Rough figures, taken from calculations and perturbed at random

We ran approximate r2SCAN on interstitial Cl (Cl_{i}) diffusion in tetragonal ZrO2 in P4_2/nmc (1+ charge state) (remark: r2SCAN's barrier changed by -1.27 eV from the smaller supercell to the larger, so it may not be converged in the cell's size; With this defect the whole of the smaller supercell can distort from the tetragonal structure, and fall in r2SCAN by 1.2 eV) and found that its migration barrier (within the (0 0 1) plane) is 1.06 eV.
We ran approximate r2SCAN on interstitial As (As_{i}) diffusion in diamond-cubic C in Fd-3m (1- charge state) (remark: The program warned of excitonic_instability at the lowest form or on the highest hop, so an electronic state may not be the lowest; At the highest saddle the closed shell isn't the lowest electronic state; If the spin changes on the way, to 2 unpaired electrons, the barrier in r2SCAN could be as low as 7.31 eV; If the spin changes on the way, to 2 unpaired electrons, the barrier in HSE06 could be as low as 7.57 eV) and found that its migration barrier (in all three dimensions) is 8.02 eV.
We ran approximate r2SCAN on interstitial Ca (Ca_{i}) diffusion in rhombohedral LiTaO3 in R3c (2+ charge state) (remark: In r2SCAN the search met a form with two or more host atoms on other elements' sites, 3.2 eV under the path's top) and found that its migration barrier (in all three dimensions) is 5.03 eV.
We ran approximate HSE06 on the complex formed by a Sc-for-Hf substitution and an Y-for-Hf substitution (Sc_{Hf}–Y_{Hf}) in monoclinic HfZrO4 in Pc (ordered alloy) and found that its binding energy (positive if they attract) (Fermi level at the conduction band's bottom) is -0.2 eV.
We ran approximate HSE06 on the complex formed by a Ge-for-Al substitution and a missing Al atom (Ge_{Al}–V_{Al}) in wurtzite AlN in P6_3mc (remark: v_Al can rearrange into a lower defect) and found that its binding energy (positive if they attract) (Ge_Al(+1) + v_Al(-2) → Ge_Al–v_Al(-1)) is 1.24 eV.
We ran approximate HSE06 on interstitial H next to interstitial N in monoclinic HfO2 in P21/c (remark: H_i–N_i can rearrange into a lower defect; N_i can rearrange into a lower defect) and found that its binding energy (positive if they attract) (H_i(+1) + N_i(-1) → H_i–N_i(0)) is 1.18 eV.
When the complex formed by a Cl-for-C substitution and a N-for-C substitution (Cl_{C}–N_{C}) in 4H-SiC in P6_3mc is calculated with approximate HSE06, the binding energy (positive if they attract) (between neutral defects) is 1.03 eV.
When B on Si's site next to interstitial C in diamond cubic Si in Fd-3m is calculated with approximate HSE06, the binding energy (positive if they attract) (between neutral defects) is 2.39 eV.
We ran approximate HSE06 on the complex formed by a La-for-Hf substitution and a Ti-for-Hf substitution (La_{Hf}–Ti_{Hf}) in zircon-type HfSiO4 and found that its transition level above valence band (+1/0) is 0.54 eV.
We ran approximate HSE06 on the complex formed by interstitial H and a native N interstitial (H_{i}–N_{i}) in wurtzite GaN in P6_3mc and found that its binding energy (positive if they attract) (H_i(+1) + N_i(0) → H_i–N_i(+1)) is 1.52 eV.
When interstitial In (In_{i}) diffusion in ordered zinc-blende SiGe in F-43m (1+ charge state) is calculated with approximate r2SCAN (remark: In r2SCAN the search met a form with two or more host atoms on other elements' sites, 1.3 eV under the path's top), the migration barrier (in all three dimensions) is 1.41 eV.
When the complex formed by a C-for-O substitution and an Y-for-Al substitution (C_{O}–Y_{Al}) in corundum (Al2O3) is calculated with approximate HSE06, the binding energy (positive if they attract) (Fermi level at mid-gap) is 0.29 eV.
When S on O's site next to interstitial H in α-quartz SiO2 in P3221 is calculated with approximate HSE06, the transition level above valence band (+1/-1) is 5.32 eV.
We ran approximate HSE06 on a vacancy of Ge next to interstitial H in rutile GeO2 in P42/mnm (remark: the host may rearrange around v_Ge–H_i(0); v_Ge–H_i can rearrange into a lower defect) and found that its transition level above valence band (0/-2) is 1.51 eV.
When Al on Si's site next to a vacancy of N in β-Si3N4 in P63/m is calculated with approximate HSE06, the binding energy (positive if they attract) (Al_Si(-1) + v_N(+3) → Al_Si–v_N(+2)) is 2.19 eV.
We ran approximate HSE06 on Sn on Ga's site next to interstitial F in InGaZnO4 in P2/m (an ordered alloy) (remark: F_i can rearrange into a lower defect) and found that its binding energy (positive if they attract) (Fermi level at the conduction band's bottom) is 1.06 eV.
When Au migration by the interstitial mechanism in MgO in Fm-3m (rock-salt, charge -1) is calculated with approximate HSE06, the migration barrier (in all three dimensions) is 1.34 eV.
When the complex formed by a N-for-S substitution and a Nb-for-Mo substitution (N_{S}–Nb_{Mo}) in molybdenite (MoS2) in P6_3/mmc is calculated with approximate HSE06, the transition level above valence band (-1/-2) is 0.83 eV.
We ran approximate HSE06 on Mg on Al's site next to N on O's site in rhombohedral LaAlO3 in R-3c (remark: Mg_Al–N_O(+1) has rearranged away from the named sites; the host may rearrange around Mg_Al–N_O(+1); the host may rearrange around N_O(+2)) and found that its binding energy (positive if they attract) (Mg_Al(-1) + N_O(+2) → Mg_Al–N_O(+1)) is 0.7 eV.
When interstitial Zn (Zn_{i}) diffusion in bulk 2H-WS2 in P6_3/mmc (2+ charge state) is calculated with approximate r2SCAN, the migration barrier (within the (0 0 1) plane) is 0.47 eV.
When the complex formed by an O-for-Se substitution and a missing W atom (O_{Se}–V_{W}) in 2H-WSe2 is calculated with approximate HSE06, the transition level above valence band (-1/-2) is 1.09 eV.
We ran approximate HSE06 on the complex formed by a Mg-for-Ga substitution and a Si-for-Ga substitution (Mg_{Ga}–Si_{Ga}) in zinc-blende GaAs and found that its binding energy (positive if they attract) (Mg_Ga(-1) + Si_Ga(+1) → Mg_Ga–Si_Ga(0)) is 0.19 eV.
When the complex formed by an In-for-Ga substitution and a missing Ga atom (In_{Ga}–V_{Ga}) in beta-Ga2O3 is calculated with approximate HSE06 (remark: In_Ga–v_Ga can rearrange into a lower defect; v_Ga can rearrange into a lower defect), the binding energy (positive if they attract) (In_Ga(0) + v_Ga(0) → In_Ga–v_Ga(0)) is -0.46 eV.
We ran approximate HSE06 on an arsenic–boron divacancy (V_{As}–V_{B}) in cubic BAs in F-43m (remark: v_As–v_B(-1) can rearrange into a lower defect; v_As–v_B can rearrange into a lower defect) and found that its transition level above valence band (0/-1) is 1.25 eV.
When the complex formed by an O-for-F substitution and a missing Ca atom (O_{F}–V_{Ca}) in fluorite CaF2 is calculated with approximate HSE06 (remark: O_F–v_Ca(-3) may not be converged; O_F–v_Ca can rearrange into a lower defect), the transition level below conduction band (-2/-3) is 3.78 eV.
We ran approximate HSE06 on the complex formed by a S-for-P substitution and a Te-for-P substitution (S_{P}–Te_{P}) in zinc-blende GaP (remark: the host may rearrange around S_P–Te_P(0)) and found that its transition level above valence band (+2/0) is 1.82 eV.
When vacancy-assisted diffusion of substitutional B on Ge sites in diamond-cubic Ge in Fd-3m (1- charge state) is calculated with approximate r2SCAN (remark: At the lowest form or the saddle a carrier is only weakly bound, and spreads over much of the supercell), the migration barrier (in all three dimensions) is 1.85 eV.